Estimated by a model fitted to DFT

Task: estimate the ML-predicted HSE06 result for substitutional Br on the O site and the Be-on-Hf substitution side by side in HfO2 in Pca21.
Answer: charge-conserving binding energy for Be_Hf(0) + Br_O(+1) → Be_Hf–Br_O(+1) 2.45 eV

Q: What does surrogate HSE06 give for the first-neighbour pair formed by the Se-on-O substitution and one Fe atom in an interstitial position in θ-Al2O3 in C2/m?
A: The binding energy with pair and constituents neutral is 0.33 eV.